- ZnAl2O4(111)/GeSe(100) heterojunction: ML-r²SCAN+rVV10 with HSE06 band edges valence offset (film less substrate) -2.38 eV
- RbBr(110)/AlSb(110) heterojunction: ML-r²SCAN+rVV10 with HSE06 band edges valence offset (film less substrate) -3.53 eV
- LiC(101)/rhombohedral Al2O3(01-12) heterojunction, coincidence cell 2: ML-r²SCAN+rVV10 with HSE06 band edges valence offset (film less substrate) 0.61 eV
- I-42d CuGaS2(110) on Pm-3m BaSnO3(100): ML-r²SCAN+rVV10 with HSE06 band edges valence offset (film less substrate) 1.91 eV
- Fm-3m NdN(100) on I-4 ZnIn2Se4(100): ML-r²SCAN+rVV10 with HSE06 band edges (remark: 4f levels left out) valence offset (film less substrate) 1.49 eV
- hexagonal CdSe(0001)A/BeSiN2(010) heterojunction: ML-r²SCAN+rVV10 with HSE06 band edges valence offset (film less substrate) 1.51 eV
- tetragonal BaTiO3(100)/CsICl2(11-20) heterojunction: ML-r²SCAN+rVV10 with HSE06 band edges valence offset (film less substrate) -0.13 eV
- CdTe(110)/GeSb2Te4(0001) heterojunction: ML-r²SCAN+rVV10 with HSE06 band edges valence offset (film less substrate) -0.65 eV
- AlInN2(110) [wurtzite (10-10)]/SrAu2O4(100) heterojunction: ML-r²SCAN+rVV10 with HSE06 band edges valence offset (film less substrate) 0.61 eV
- PbBrF(001)/ScNbO4(110) heterojunction: ML-r²SCAN+rVV10 with HSE06 band edges valence offset (film less substrate) 0.65 eV
- ZrS3(001)/rhombohedral Al2O3(0001) heterojunction: ML-r²SCAN+rVV10 with HSE06 band edges valence offset (film less substrate) 0.18 eV
- MgF2(100)/MoSe2(0001) heterojunction: ML-r²SCAN+rVV10 with HSE06 band edges valence offset (film less substrate) -5.98 eV
- monoclinic Al2O3(100)/Mg3NF3(100) heterojunction, coincidence cell 2: ML-r²SCAN+rVV10 with HSE06 band edges valence offset (film less substrate) -1.30 eV
- SiC2N4(100)/InGaP2(112) [zincblende (110)] heterojunction: ML-r²SCAN+rVV10 with HSE06 band edges valence offset (film less substrate) -1.71 eV
- CaPdF6(01-12)/BaSnO3(100) heterojunction: ML-r²SCAN+rVV10 with HSE06 band edges valence offset (film less substrate) -2.22 eV
- ZnGeP2(100)/CaS(100) heterojunction, coincidence cell 2: ML-r²SCAN+rVV10 with HSE06 band edges valence offset (film less substrate) 1.24 eV
- KBr(100)/PtF4(010) heterojunction: ML-r²SCAN+rVV10 with HSE06 band edges valence offset (film less substrate) 1.61 eV
- Fm-3m KF(100) on Pmn21 Cu2HgSiS4(110): ML-r²SCAN+rVV10 with HSE06 band edges valence offset (film less substrate) -3.39 eV
- MgSb2O6(101)/Sr2TiO4(001) heterojunction: ML-r²SCAN+rVV10 with HSE06 band edges valence offset (film less substrate) -1.25 eV
- Ca4As2O(101)/Cu2ZnSnSe4(001) heterojunction: ML-r²SCAN+rVV10 with HSE06 band edges valence offset (film less substrate) 0.08 eV
- KI(100)/Ba2TiO4(001) heterojunction: ML-r²SCAN+rVV10 with HSE06 band edges valence offset (film less substrate) 0.35 eV
- Fm-3m NaCl(100) on Pa-3 PtP2(110), fit 2: ML-r²SCAN+rVV10 with HSE06 band edges valence offset (film less substrate) -2.70 eV
- SrMg2Sb2(10-11)/CuGaSe2(101) heterojunction: ML-r²SCAN+rVV10 with HSE06 band edges valence offset (film less substrate) 0.82 eV
- BaHBr(001)/MnF2(100) heterojunction: ML-r²SCAN+rVV10 with HSE06 band edges valence offset (film less substrate) 1.02 eV